Values estimated by a neural network (not first-principles results)

| formula | symmetry | method | spacing of the two lowest CBs [eV] |
|---|---|---|---|
| C4H10N10O8P2Co3 | C2/c | ML-r2SCAN+rVV10 | 0.02 |
| monoclinic C₂₄H₁₆Mo₃Os₄O₉ | C2, monoclinic | ML-r2SCAN+rVV10 | 0.04 |
| orthorhombic gallium sulfide Ga₄S₃ | Pnnm, orthorhombic | ML-r2SCAN+rVV10 | 0.14 |
| orthorhombic CaZnOS | Imm2, orthorhombic | ML-r2SCAN | 1.67 |
| tetragonal CuMg₂SbSe₄ | I-42m, tetragonal | ML-r2SCAN | 0.49 |
| ThPa3NbV4Si3O28 | P1 | ML-r2SCAN | 0.04 |
| triclinic (C₈H₁₄N₂)Cl₂ | P-1, triclinic | ML-r2SCAN+rVV10 | 0.26 |
| tetragonal potassium calcium hydride K₄Ca₃H₁₀ | I4/mmm, tetragonal | ML-r2SCAN | 0.11 |